Estimates, from a fitted model

# ML-estimated dielectric constant; ML-estimated band gap [electron volts]
Y2HoCoO6: 15, 2.4
thulium sesquitelluride: 17, 1.1
PbSn0.36Ti0.64O3: 592, 3.4
iron sesquisulfide: 17, 0.8
Fe2Se3O12: 10, 2.4
Gd4Bi2W3O18: 25, 3.5
ZnH3C2CrN3O4: 5.9, 3.2
BaBrCl: 8, 6.9
NdIO: 12, 4.5
Sr6Ho2Ti4O17: 65, 3.5
Yb3Cr3SiSn6O17: 20, 1.9
Sr3CuNb2O9 [P-3m1]: 35, 2.5
SmBW2O9: 14, 3.8
NdFeS3: 22, 0.72
Sr2InBrO3: 15, 3.6
NaNdNb2Se7 [Pmc21]: 26, 0.9
SmGaO3: 20, 4.9
Gd1.5Ho0.5Br3N: 12, 3.2
LaSn2Cl7: 17, 4.0
caesium selenite: 7.0, 5.0
Y3Sc2In3O12: 13, 4.2
Na2ZrTi2O7: 50, 3.7
IrTi2O6: 38, 0.9
Ba4PrAl3O10: 16, 5.5
Cs2ZnSiO4: 9, 5.5
YGa2AgO5: 13, 3.1
Ti0.25Zr0.25Hf0.25Sn0.0625Hg0.1875O2: 32, 3.3
YbTiNbO6: 27, 3.9
Li8NiCSN4: 9, 2.4
NdMn0.25V0.75O3: 22, 1.1
Ba5Ca2Ta3Nb3O22: 40, 3.8
MnP3F17: 3.6, 7.6